crystalline HfBiC2 on amorphous HfSiO4
functional: ML-r2SCAN
remark: a learned potential made the glass; this method failed a lab check
WF_eff: 4.29 eV

RbNS2O4F2 (P2_1/c, monoclinic)
functional: ML-r2SCAN
mh*: 24.1 m0

KPr(SeO4)2(001) surface (P-1, triclinic), from the bulk band edges
functional: ML-HSE06
remark: 4f levels left out
ionization potential: 8.84 eV

La3Ta/a-ZrO2 stack, with 7 O/nm² at the interface
functional: ML-r2SCAN
remark: a learned potential made the glass; this method failed a lab check
WF_eff: 3.51 eV

RbHfAsS (Pmmn)
functional: ML-r2SCAN
rigidity modulus: 26.5 GPa

melt-quenched amorphous Hf–Al–Ba–O–N (18.3 at.% Hf, 16.2 at.% Al, 9.2 at.% Ba, 28.7 at.% O and 27.6 at.% N)
functional: ML-r²SCAN+rVV10
remark: a learned potential made the glass
Young's modulus E: 108 GPa

Rb2BeSnSe4 (P2_1, monoclinic)
functional: ML-HSE06
predicted energy gap: 2.74 eV

Ba2MgSb2 (Ibam), at 300 K
functional: ML-r²SCAN+rVV10
kL (no isotope scattering): 1.62 W/mK